Machine-learning estimates, not calculations

[estimated r2SCAN+rVV10] P6322 Ni3N (10-11)/P63/mmc Ru (10-11): work of separation = 4.52 J/m²
[estimated r2SCAN+rVV10] P4/nmm NaMgAs(001) on Pmna PdP2O6(010): work of separation = 0.96 J/m²
[estimated r2SCAN+rVV10] P63/mmc TiSe (10-10)/Fd-3m LiGa (110): work of separation = 0.88 J/m²
[estimated r2SCAN+rVV10] Fe(110) on CaF2(111) (fluorite structure) (remark: this method failed a lab check: a work of adhesion's change between two substrates): work of separation = 0.65 J/m²
[estimated r2SCAN+rVV10] I-42d CdGeAs2 (100)/I41/amd Mg2NF (001): work of separation = 0.9 J/m²
[estimated r2SCAN+rVV10] interface between AgMg (110) and TiO2 (101) (anatase type) (remark: this method failed a lab check: a work of adhesion's change between two substrates): work of separation = 0.98 J/m²
[estimated r2SCAN+rVV10] P63/mmc La(0001) on Pm-3m TmIn3(100): work of separation = 2.3 J/m²
[estimated r2SCAN+rVV10] Fm-3m CoSi2 (111)/Fm-3m Co2MnSi (111): work of separation = 6.04 J/m²
[estimated r2SCAN+rVV10] P-6m2 NbN (10-11)/Fm-3m Au (111): work of separation = 3.32 J/m²
[estimated r2SCAN+rVV10] P4/mmm BaNb4O6 (001)/F-43m CuI (100) (remark: this method failed a lab check: work of separation): work of separation = 0.85 J/m²
[estimated r2SCAN+rVV10] Cmcm TiSi2 (021)/R-3m CaCN2 (01-12) (remark: this method failed a lab check: work of separation): work of separation = 0.68 J/m²
[estimated r2SCAN+rVV10] P63/mmc NiSb(0001) on R-3c CaCO3(0001) (remark: this method failed a lab check: work of separation): work of separation = 0.91 J/m²